BaSrBe2I8 [Fm-3m]; ML-r2SCAN meta-GGA; clamped-ion permittivity ε_∞ computed with the r2SCAN functional 3.49